Every entry in this file is a machine-learned estimate of what the listed functional would return, not a calculated or measured result. Some random noise has been added.

Using ML-estimated hybrid DFT (HSE06), we find that the binding energy of the complex (positive = bound) for neutral pair from neutral constituents for vanadium on Ge's site next to interstitial Ru in diamond-cubic Ge (Fd-3m) is 1.73 eV.
The short answer is that the ML-estimated DFT (r2SCAN) relaxed work of separation (cost per unit area of detaching the film, with the impurity on the more favourable face) for an overlayer of Cu(111) on ZrO2-terminated cubic perovskite-type BaZrO<sub>3</sub>(001) with 0.65 ML of H at the buried interface (remark: not checked against measurements) is about 0.2 J m⁻².
For an Au substitutional on Ca adjacent to a P substitutional on Ca in CaF2 (Fm-3m), ML-estimated hybrid DFT (HSE06) gives the binding energy (positive if they attract) (between neutral defects) as about 6.19 eV.
ML-estimated hybrid DFT (HSE06) binding energy (positive if they attract) (between neutral defects) for the Y-Zn pair (Y_{Ga}–Zn_{i}) in GaSb-I: 1.1 eV.
Modelling an extra Ni atom between lattice sites at the plane of contact between Al and Ge(100) (remark: an idealized interface) with ML-estimated DFT (r2SCAN), one finds that the interface segregation energy is -2.19 eV.
According to ML-estimated DFT (r2SCAN), the segregation energy (minimum dopant energy over interface sites minus its energy within the semiconductor) for Zn occupying one Si site at the interface of SiGe(110) with an overlayer of Ni (remark: an idealized interface) equals -1.1 eV.
The table lists the ML-estimated DFT (r2SCAN) work of separation (relaxed separated slabs minus the joined interface, per unit area, with the impurity on its preferred side) for the interface between Sn(100) and lithium niobate-type LiNbO<sub>3</sub>(11-20) containing a sheet density of 7.3e14 F atoms per cm² (remark: not checked against measurements) as 0.97 J m⁻².
Estimated complex binding energy (positive = bound) for neutral pair from neutral constituents for Na in an interstitial position adjacent to an O vacancy defect in rutile TiO2 (P42/mnm) (ML-estimated hybrid DFT (HSE06)): about 1.0 eV.
With ML-estimated r²SCAN+rVV10, the impurity-modified work of separation for β-NaFeO2-type LiGaO<sub>2</sub>(010) coated with Rh(111), with a sheet density of 7.5e14 S atoms per cm² at the boundary (remark: this method failed a lab check: a work of adhesion's change between two substrates) is about 0.5 J m⁻².
Question: For an interstitial Li atom at the junction of Hf<sub>5</sub>Ga<sub>3</sub> and Si(100) (remark: an idealized interface), what is the segregation energy per atom (most stable interface position minus a position inside the semiconductor) in ML-estimated DFT (r2SCAN)? Answer: -1.3 eV.
At the ML-estimated hybrid DFT (HSE06) level, the binding energy (positive if they attract) (between neutral defects) for a complex of La on the Ga site and Cu on the Ga site (LaGa–CuGa) in monoclinic gallium oxide is 0.3 eV.
With ML-estimated DFT (r2SCAN), the interface segregation energy (lowest-energy interface site minus semiconductor bulk site) for Nb<sub>2</sub>Se<sub>3</sub> on Si(110) with one As atom in place of a host Si atom at the interface (remark: an idealized interface) is -0.9 eV.
For the dopant segregation energy for the Nb<sub>3</sub>Ge (A15)/Si(100) interface with an extra B atom between lattice sites (remark: an idealized interface), the ML-estimated DFT (r2SCAN) value is -3.5 eV.
The ML-estimated hybrid DFT (HSE06) prediction for the binding energy (positive means attraction) for neutral defects of Si-site Cr next to interstitial Al in zinc-blende SiGe (ordered alloy structure) is about 2.3 eV.
This section concerns the C adatom immediately neighbouring an added Co atom on top of the layer in 1L-MoSe<sub>2</sub> (remark: all defects neutral), whose defect-pair binding energy in ML-estimated hybrid DFT (HSE06) is 1.77 eV.
